ML-r2SCAN predicts that the Co-Ir compound Co2Ir3 [#194] has a K0 of 299 GPa.
ML-r2SCAN gives Pb5Zr4TiO15 (PZT 80/20) [#1] a K0 of 106 GPa.
ML-r2SCAN predicts that the Mn-Sn compound MnSn3 [#2] has a K0 of 44.3 GPa.
ML-r2SCAN gives LaCuAl [C2/m] a K0 of 64 GPa.
ML-PBEsol gives Nb4GaB (niobium gallium boride) [#124] a K0 of 203 GPa.
ML-r2SCAN gives Re3CO [#164] a K0 of 182 GPa.
ML-r2SCAN+rVV10 gives the Na-Sc-Ga-Fe compound NaSc9Ga17Fe [#62] a K0 of 83 GPa.
ML-r2SCAN gives MgAg5Sn [C2/c] a K0 of 84 GPa.
ML-r2SCAN gives the La-Ga-Al compound La2Ga2Al5 [#123] a K0 of 72 GPa.
ML-r2SCAN gives Y2WMnSi2C [Cm] a K0 of 122 GPa.
ML-r2SCAN predicts that HfCu5Sb2 (hafnium copper antimonide) [#139] has a K0 of 67 GPa.
ML-r2SCAN gives La3TaAl8Os2Au6 [P4/mmm] a K0 of 120 GPa.